Surrogate-model predictions

Formula	System	Functional	Remark	(0/-2) level measured from the valence band maximum [eV]
monoclinic HfO2	single Ba atom replacing Hf in the first coordination shell of O at an interstitial site	ML-estimated HSE06	shallow levels aren't counted	1.88